These notes report only estimates from a machine-learned model of what the named methods would give, not calculations or measurements. Some random noise has been added.

Within surrogate r2SCAN, the work of separation for the Cu(111)/scheelite-type HfGeO4(001) interface after the addition of 5.7 atoms/nm² of B (remark: not checked against measurements) comes to about 1.0 J/m².
The surrogate r2SCAN number for the bulk-to-interface transfer energy (dopant energy at the best interface site minus that in the semiconductor) of the ScPd3/Si(001) heterointerface hosting an interstitial Ru atom (remark: an idealized interface) is -2.7 eV.
Note on an extra B atom between lattice sites sitting between the HfIr3 (relaxed from COD 1522740) film and the Si(001) surface (remark: an idealized interface): solute segregation energy (energy with the dopant at its preferred interface site less that with it in the semiconductor) with surrogate r2SCAN is about -2.8 eV.
Our surrogate HSE06 estimate of the complex binding energy (sum of the two neutral formation energies minus that of the neutral pair) for Si containing the Zr-on-Si substitution and the Ni-on-Si substitution as nearest neighbours is 1.3 eV.
Property: defect-pair binding energy; system: a single Ba atom replacing Y adjacent to the Mn_i defect in bixbyite Y2O3 (remark: all defects neutral); surrogate HSE06 value: about 4.7 eV.
Q: What is the surrogate HSE06 binding energy (cost of moving the two defects far apart, all species neutral) for Fe occupying one Si site paired with interstitial Ni at nearest-neighbour distance in silicon? A: 1.7 eV.
Going by surrogate HSE06, the defect-defect binding energy for one C atom in an interstitial position immediately neighbouring Si at a site normally held by Ge in Ge (remark: all defects neutral) should be 0.99 eV.
In the case of an interstitial Nb atom paired with Li occupying one Ge site at nearest-neighbour distance in germanium, the neutral-pair binding energy (positive when the pair is more stable than its separate neutral parts) from surrogate HSE06 is 2.53 eV.
